Co55Zn6Si39 metallic glass by ML-r2SCAN (remark: a learned potential made the glass) → density ρ 7.02 g/cm3
amorphous Si75Al25 oxynitride with 74% N by ML-r2SCAN+rVV10 (remark: a learned potential made the glass) → density ρ 2.98 g/cm3
amorphous Si43Ta40La17 oxide by ML-r2SCAN+rVV10 (remark: a learned potential made the glass) → density ρ 5.30 g/cm3
amorphous Ni32Fe30Ge21P17 by ML-r2SCAN (remark: a learned potential made the glass) → density ρ 7.53 g/cm3